{"formula": "NiAuSiSe₃", "sg": "P2₁/c", "xc": "ML-hybrid DFT (HSE06)", "predicted Eg [eV]": 1.7}
{"formula": "zinc tin niobium oxide (ZnSnNb₂O₈)", "sg": "C2/c", "xc": "ML-hybrid DFT (HSE06)", "predicted Eg [eV]": 4.7}